Rough figures, taken from calculations and perturbed at random.

For a system consisting of Mo Σ13(510) GB + O_Mo (open site), the approximate r2SCAN segregation energy per defect is -0.73 eV.
For the segregation energy per defect for a (10-15) grain boundary in Ru, second form, with its tight atom taken out, the approximate r2SCAN (VASP, on a learned potential's structure, cutoff ev: 450, mesh ang: 32, semicore: True) value is -1.70 eV.
If you need the segregation energy per defect for a Σ11(113) coincidence-site-lattice boundary in rhodium hosting nitrogen in interstitial cavity 1 (cell size ×2), approximate r2SCAN (Ansatz, on a learned potential's structure, mesh ang: 48) gives -0.45 eV.
Density functional theory with approximate r2SCAN (Ansatz, on a learned potential's structure, mesh ang: 32, spin orbit: True) puts the segregation energy per defect for a Σ3(112) grain boundary in W with O in hole 1 at about -1.93 eV.
Here the segregation energy per defect for the Rh Σ5(210) GB with interstitial P (site 1) in a 2× supercell is given by approximate LDA (VASP, on a learned potential's structure) as about -2.07 eV.
Our approximate r2SCAN estimate of the segregation energy per defect for a Σ5(210) CSL boundary in Cu decorated with C at interstice no. 1 is about -0.78 eV.
In the case of a (20-23) grain boundary in Ru with C in hole 3 and S for its roomy atom and its tight atom taken out, the segregation energy per defect from approximate r2SCAN (Ansatz, on a learned potential's structure, mesh ang: 32) is about -1.67 eV.
Approximate LDA (VASP, mesh ang: 32) | a Σ11(113) grain boundary in cobalt with carbon occupying interstitial position 1 | segregation energy per defect | about -0.20 eV
Applied to a Σ5(210) CSL boundary in Cu decorated with S at interstice no. 1, approximate r2SCAN gives the segregation energy per defect as about -1.1 eV.
